{"compound": "amorphous Sn22Te49Se29", "method": "ML-DFT-r2SCAN", "remark": "a learned potential made the glass", "static dielectric constant": 26.8}
{"compound": "AlN(10-10)/Ba3P4(010) stack", "method": "ML-r2SCAN+rVV10 with HSE06 band edges", "E_v(film) - E_v(substrate) [eV]": -2.32}
{"compound": "In0.375Al0.625As0.625P0.375–In0.25Al0.75As0.25P0.75 heterointerface, (001) orientation, at the in-plane lattice constant of GaAs", "method": "ML-HSE06 + SOC", "remark": "this method failed a lab check", "E_v(first layer) - E_v(second layer) [eV]": 0.32}
{"compound": "BaBi3HfSn3", "space_group": "P4mm, tetragonal", "method": "ML-r2SCAN+rVV10", "elastic shear modulus [GPa]": 22.2}
{"compound": "Ac2BiRb3Se6", "space_group": "C2/m, monoclinic", "method": "ML-r2SCAN+rVV10", "conduction-band effective mass [mₑ]": 0.81}
{"compound": "amorphous Ta2O5-Nb2O5 (molar ratio 52:48)", "method": "ML-r2SCAN+rVV10", "remark": "a learned potential made the glass", "modulus of elasticity [GPa]": 76}
{"compound": "amorphous ZnO–B2O3 (88.3 mol% ZnO, 11.7 mol% B2O3)", "method": "ML-r2SCAN+rVV10", "remark": "a learned potential made the glass", "modulus of elasticity [GPa]": 82}
{"compound": "O6Pb3W", "space_group": "C2/c, monoclinic", "method": "ML-r2SCAN+U", "bulk modulus B_0 [GPa]": 34.0}
{"compound": "amorphous Al2O3 covered by crystalline W3ZrC4", "method": "ML-DFT-r2SCAN", "remark": "a learned potential made the glass; this method failed a lab check", "WF_eff [eV]": 3.97}
{"compound": "InMg3N3", "space_group": "Pnma, orthorhombic", "method": "ML-DFT-r2SCAN", "conduction-band effective mass [mₑ]": 0.189}
{"compound": "HfNa4Se4", "space_group": "P-42_1c, tetragonal", "method": "ML-r2SCAN+rVV10", "remark": "without LO-TO splitting", "highest Γ-point phonon frequency [cm⁻¹]": 264}
{"compound": "ordered ZnTe0.5S0.5", "space_group": "Cm, monoclinic", "method": "ML-G0W0 with spin-orbit coupling", "predicted E_g [eV]": 2.28}
{"compound": "amorphous SiO2–TiO2–SrO–ZrO2 (58 mol% SiO2, 18 mol% TiO2, 12 mol% SrO, 12 mol% ZrO2)", "method": "ML-r2SCAN+rVV10", "remark": "a learned potential made the glass", "density [g/cm3]": 3.15}
{"compound": "CaCuF5", "space_group": "C2/c", "method": "ML-DFT-r2SCAN", "formation energy from the elements [eV/atom]": -2.76}
{"compound": "Li4P2Zn", "space_group": "I2_12_12_1, orthorhombic", "system": "temperature: 300", "method": "ML-r2SCAN+rVV10", "average lattice thermal conductivity κ_L at 300 K without isotope scattering (Boltzmann transport equation, r2SCAN) [W/m·K]": 2.73}
{"compound": "amorphous Si16Se43S41 (at.%)", "method": "an ML model of a learned potential", "density [g/cm3]": 2.72}
{"compound": "amorphous SiO2–MgO–B2O3 (71.9 mol% SiO2, 24 mol% MgO, 4.2 mol% B2O3)", "method": "ML-r2SCAN with HSE06's shift", "remark": "a learned potential made the glass; this method failed a lab check", "predicted E_Tauc [eV]": 6.61}
{"compound": "amorphous Hf59Zr23Si18 oxide", "method": "ML-r2SCAN+rVV10", "remark": "a learned potential made the glass", "modulus of elasticity [GPa]": 130}
{"compound": "YTaO4(010) (M′-fergusonite structure)–Ni(111) interface", "method": "ML-r2SCAN+rVV10 with HSE06 band edges", "electron injection barrier [eV]": 1.24}
{"compound": "RbK2Rh3F12", "space_group": "R-3m", "method": "ML-DFT-r2SCAN", "predicted E_g [eV]": 1.55}
{"compound": "MgAl7", "space_group": "Fm-3m", "system": "(111) surface", "method": "ML-DFT-PBEsol", "work function [eV]": 4.01}
{"compound": "BaF7NaZr", "space_group": "Pnma, orthorhombic", "method": "ML-DFT-r2SCAN", "bulk modulus B_0 [GPa]": 57}
{"compound": "La4NbIn", "space_group": "C2/m", "method": "ML-r2SCAN+rVV10", "predicted E_g [eV]": 0.00}
{"compound": "amorphous Sb74Sc26 oxynitride with 11% N", "method": "ML-DFT-r2SCAN", "remark": "a learned potential made the glass", "predicted bandgap energy with band tails included [eV]": 2.48}
{"compound": "Cu6Ga6Sn", "space_group": "Immm, orthorhombic", "method": "ML-DFT-r2SCAN", "formation energy from the elements [eV/atom]": -0.02}
{"compound": "Cs4La3SbS8", "space_group": "R-3m", "method": "ML-r2SCAN+rVV10", "effective mass of holes [mₑ]": 1.36}
{"compound": "HfO10Sn4", "space_group": "P-1, triclinic", "system": "(01-1) slab", "method": "ML-DFT-r2SCAN", "valence band maximum below the vacuum level [eV]": 7.60}
{"compound": "HfGa3/3C-SiC(110)", "method": "ML-DFT-r2SCAN", "interfacial energy [J/m^2]": 2.23}
{"compound": "O8RbTa3", "space_group": "P-1, triclinic", "method": "ML-DFT-r2SCAN", "static dielectric constant": 19.8}
{"compound": "GaAs–In0.4375Al0.375Ga0.1875P heterointerface, (001) orientation, at the in-plane lattice constant of GaAs", "method": "ML-HSE06 + SOC", "remark": "this method failed a lab check", "E_v(first layer) - E_v(second layer) [eV]": 0.69}
{"compound": "Zn3Cd11SeS13", "space_group": "P-4c2", "system": "Cd migration by the vacancy mechanism, charge: 2, path: the easiest", "method": "ML-HSE06 on a learned potential's paths", "migration barrier E_m [eV]": 1.02}
{"compound": "Ca2Pt2Si", "space_group": "C2/c", "method": "ML-r2SCAN+rVV10", "elastic shear modulus [GPa]": 40.6}